| formula | symmetry | theory | remark | result |
|---|---|---|---|---|
| gallium phosphide–AlSb0.125P0.875 heterointerface, strained to GaAs (001) | - | ML-HSE06 + SOC | this method failed a lab check | valence band offset Ev(GaP) − Ev(AlP0.875Sb0.125) 0.26 eV |
| (100)-oriented ordered Hg0.5Zn0.5SnAs2 surface | #82 | ML-r²SCAN+rVV10 | - | surface formation energy 0.72 J/m² |
| P63/mmc PdTe(10-10) on P4/nmm SnO(001) | - | ML-r²SCAN+rVV10 with HSE06 band edges | this method failed a lab check | n-type Schottky barrier 0.03 eV |
| non-crystalline Ge25Sb24Se40S11 | - | an ML model of a learned potential | - | density (d) 4.72 g/cm^3 |